Estimated by a model fitted to DFT

With ML-estimated HSE06, we obtain for one S atom in place of a host O atom and substitutional W on the Hf site side by side in HfO2 (Pca21) a Fermi-level-dependent binding energy at the conduction band's bottom of 0.81 eV. Calculations on an interstitial Mn atom and a single Sc atom replacing Ga side by side in wurtzite GaN with ML-predicted HSE06 yield a fixed-charge binding energy for Sc_Ga(0) + Mn_i(+1) → Sc_Ga–Mn_i(+1) of 0.33 eV. With estimated HSE06, we obtain for Be on B's site next to Nb on B's site in cubic BN a pair binding energy at total charge 0 of 0.92 eV. With ML-HSE06, we obtain for Cu at an interstitial site as a nearest neighbour of Ca on the Y sublattice in cubic Y2O3 a binding energy of the complex formed via Ca_Y(0) + Cu_i(+2) → Ca_Y–Cu_i(+2) of 0.97 eV. Calculations on a nearest-neighbor pair of Zn substituting for Ge and P at a Ge site in germanium with surrogate HSE06 yield an equilibrium binding energy at the conduction band's bottom of 0.9 eV. Calculations on interstitial N beside interstitial Cu in alpha-quartz GeO2 (P3121) with ML-HSE06 yield a binding energy (positive if they attract) (Cu_i(+1) + N_i(-1) → Cu_i–N_i(0)) of 1.99 eV. Calculations on a nearest-neighbor pair of strontium at an aluminum site and hafnium substituting for aluminum in α-Al2O3 with ML-HSE06 yield a binding energy for E_F pinned at the valence band's top of -0.14 eV. With ML-HSE06, we obtain for the F_O-Lu_Ti complex in tetragonal SrTiO3 a binding energy with pair and constituents neutral of 3.05 eV. Calculations on Li on W's site next to interstitial O in 2H-WS2 (P63/mmc) with ML-estimated HSE06 yield a binding energy at E_F = the conduction band's bottom of -0.08 eV. With ML-estimated HSE06, we obtain for Si at a C site next to interstitial Na in 4H-SiC (P63mc) a binding energy (positive if they attract) (between neutral defects) of 0.27 eV. With ML-estimated HSE06, we obtain for Br at an O site paired with a K interstitial in zincite (ZnO) a binding energy (positive if they attract) (Fermi level at mid-gap) of -0.4 eV. With ML-estimated HSE06, we obtain for a Co interstitial paired with a Na atom at an interstitial site in diamond cubic Si (Fd-3m) a binding energy of the neutral pair of 0.23 eV. Calculations on a Si_Al substitution paired with a Cl_i interstitial in wurtzite AlN with ML-estimated HSE06 yield a E_B (neutral) of 3.15 eV. Calculations on a single Zn atom replacing Si in the first coordination shell of a single Al atom replacing Si in α-quartz SiO2 with ML-estimated HSE06 yield a reaction energy gain for Al_Si(-1) + Zn_Si(0) → Al_Si–Zn_Si(-1) of 0.81 eV. With ML-estimated HSE06, we obtain for a B_Si substitution next to P on the Ge site in SiGe, ordered as zinc blende (the real alloy is random) an energy lowering upon pairing, B_Si(-1) + P_Ge(+1) → B_Si–P_Ge(0) of 0.3 eV. With estimated HSE06, we obtain for a nearest-neighbor pair of scandium in place of one gallium atom and a lithium atom occupying a zinc site in InGaZnO4 (P2/m) (an ordered alloy) a binding energy (positive if they attract) (Li_Zn(-1) + Sc_Ga(0) → Li_Zn–Sc_Ga(-1)) of 0.05 eV. With ML-predicted HSE06, we obtain for Zn occupying one Ga site adjacent to the Nb-on-Ga substitution in beta-Ga2O3 a fixed-charge binding energy for Nb_Ga(0) + Zn_Ga(-1) → Nb_Ga–Zn_Ga(-1) of 0.11 eV. Calculations on a nearest-neighbor pair of Si on the La site and N at an O site in hexagonal La2O3 with ML-HSE06 yield a stabilization energy of the pair in N_O(+4) + Si_La(+1) → N_O–Si_La(+5) of 1.07 eV. With ML-estimated HSE06, we obtain for a complex of a C atom occupying a Te site and substitutional Si on the Zn sublattice in zinc-blende ZnTe a neutral binding energy of 3.67 eV. Calculations on a Cu_B substitution beside beryllium replacing a boron atom in cubic BAs with ML-predicted HSE06 yield a pair binding energy at total charge +1 of 0.51 eV. Calculations on Ga on Sn's site next to Zr on Sn's site in rutile SnO2 with estimated HSE06 yield a fixed-charge binding energy (q = 0) of 0.28 eV. With ML-estimated HSE06, we obtain for a complex of an O_Se substitution and a Si_Se substitution in bulk 2H-WSe2 a binding energy with the Fermi level at mid-gap of 0.11 eV. With ML-estimated HSE06, we obtain for Sb on Zr's site next to a vacancy of O in monoclinic ZrO2 a binding energy (positive if they attract) (between neutral defects) of 2.02 eV. Calculations on Nb on In's site next to S on O's site in bixbyite In2O3 with surrogate HSE06 yield a binding energy, neutral complex from neutral partners of -0.07 eV.